Crystal & Symmetry & Case & Method & Remark & Result \\
\hline
ScSi2O6 & Pc & - & ML-r2SCAN & - & hole effective mass m$_h$* 11 m_e \\
Al2Ti3Sn & Fmmm & - & ML-r2SCAN & - & plasma energy ħω_p 2.8 eV \\
bilayer CrCu$_2$Se$_4$ & - & - & ML-r²SCAN+rVV10 & this method failed a lab check & W$_{sep}$ 0.35 J/m2 \\
Bi solute in hcp Co at 550 K & - & - & ML-r2SCAN & - & free energy of grain boundary segregation -1.0 eV \\
glassy Se$_{0.49}$Ge$_{0.42}$Si$_{0.09}$ & - & - & ML-r²SCAN+D3 & a learned potential made the glass & estimated gap without tail states 1.5 eV \\
Tc$_3$Ba/a-Al$_2$O$_3$ & - & - & ML-r2SCAN & a learned potential made the glass; this method failed a lab check & effective work function of the metal on the dielectric 3.3 eV \\
NbC (100)–1L GaS interface & - & - & ML-r²SCAN+rVV10 with HSE06 band edges & this method failed a lab check & n-type Schottky barrier 0.3 eV \\
GaSb/In$_x$Al$_{1-x}$As (x = 0.5) interface, pseudomorphic on InSb(110) & - & - & ML-HSE06 + spin-orbit coupling & this method failed a lab check & valence band lineup (GaSb measured from In$_{0.5}$Al$_{0.5}$As) 0.5 eV \\
bilayer ThGeTe4 & - & - & ML-r²SCAN+rVV10 & this method failed a lab check & W$_{sep}$ 0.29 J/m2 \\
In$_2$O$_3$ (01$\bar{1}$2) (corundum type) covered by RuAl (110) & - & - & ML-r²SCAN+rVV10 & this method failed a lab check & ideal work of separation 2.2 J/m2 \\
Al7Zn6Cr4Ga3N2 & P-42m & - & ML-OFR2 & - & estimated band gap 0.0 eV \\
SrGd$_2$O$_4$ & No. 62 & neutral Sr-site vacancy, at the Sr-rich extreme & ML-r2SCAN & - & formation energy E$_f$ 8.2 eV \\
GdYI$_2$Br$_2$ & No. 11 & - & ML-r²SCAN+rVV10 & - & hole effective mass m$_h$* 2.3 m_e \\
Ni$_4$B$_3$/GaN (0001) metal-semiconductor junction & - & - & ML-r²SCAN with HSE06 band edges & this method failed a lab check & n-type Schottky barrier 1.3 eV \\
glassy yttrium hafnium aluminum oxynitride (Y$_{0.49}$Hf$_{0.42}$Al$_{0.09}$O$_{0.684}$N$_{0.684}$) & - & - & ML-r²SCAN with HSE06's shift & a learned potential made the glass; this method failed a lab check & estimated Tauc gap 3.3 eV \\
Sr$_4$LuAgTe$_4$Se$_2$ & No. 1 & neutral Lu-site vacancy, at the Lu-rich extreme & ML-r2SCAN & - & formation energy E$_f$ 6.3 eV \\
Te in Pt at 900 K & - & - & ML-r2SCAN & - & free energy of grain boundary segregation -0.7 eV \\
C12H12BON8Pb & P-1 & (010) surface, from the bulk band edges & ML-r²SCAN+rVV10 & - & IP 5.9 eV \\
ZrO$_2$ (110) (polar orthorhombic hafnia type) covered by K (110) & - & - & ML-r²SCAN+rVV10 with HSE06 band edges & - & n-type Schottky barrier 1.0 eV \\
AgSi$_2$BO$_6$ & No. 12 & neutral O-site vacancy, at the O-rich extreme & ML-r2SCAN & - & formation energy E$_f$ 5.0 eV \\
SrHfO3/KTa0.25Nb0.75O3 on LaInO3(001) & - & - & an ML model of a dielectric-dependent hybrid + spin-orbit coupling & this method failed a lab check & conduction band lineup (KTa$_{0.25}$Nb$_{0.75}$O$_3$ measured from SrHfO$_3$) -3.0 eV \\
Ge$_{15}$H$_{14}$O$_4$S & No. 2 & - & ML-r²SCAN+rVV10 & - & electron effective mass 1.0 m_e \\
RhOsSbTeSe$_2$ & No. 4 & (100) surface plane & ML-r²SCAN+rVV10 & - & surface energy 1.3 J/m2 \\
YNbO$_4$ & No. 88 & Tb atom occupying an Y lattice site, growth conditions most conducive to defect formation & ML-r²SCAN with HSE06 band edges & further charges may be stable & ΔH$_f$ (E$_F$ = E$_{VBM}$ + E$_g$/2) 0.0 eV \\
ordered KTa$_{0.25}$Nb$_{0.75}$O$_3$ & No. 146 & K vacancy diffusion, ion charge: 1, path: the easiest & ML-HSE06 on a learned potential's paths & - & migration energy 1.2 eV \\
glassy silicon calcium oxynitride (Si$_{0.83}$Ca$_{0.17}$O$_{1.377}$N$_{0.302}$) & - & - & ML-r²SCAN+rVV10 & a learned potential made the glass & density 2.6 g/cm3 \\
ScNi$_2$ (111) (Fd$\bar{3}$m)/RbAgO (110) (I4/mmm) & - & - & ML-r²SCAN+rVV10 & this method failed a lab check & ideal work of separation 2.7 J/m2 \\
LaBi (100) (Fm$\bar{3}$m)/GaF$_3$ (10$\bar{1}$1) (R$\bar{3}$c) stack, coincidence cell 2 & - & - & ML-r²SCAN+rVV10 with HSE06 band edges & this method failed a lab check & n-type Schottky barrier 0.9 eV \\
AuIn$_2$ (111)–1L MoSe$_2$ interface & - & - & ML-r²SCAN+rVV10 & - & ideal work of separation (unrelaxed) 0.4 J/m2 \\
Si$_4$Se$_9$ & No. 29 & F atom occupying a Se lattice site & ML-r²SCAN+rVV10 with HSE06 band edges & further charges may be stable & (0/−) charge transition level above the VBM 1.5 eV \\
Al$_3$Ir/a-Al$_2$O$_3$ & - & - & ML-r2SCAN & a learned potential made the glass; this method failed a lab check & effective work function of the metal on the dielectric 3.7 eV \\
Tb$_2$MgS$_4$ & No. 122 & - & ML-r2SCAN & - & formation energy -2.1 eV/atom \\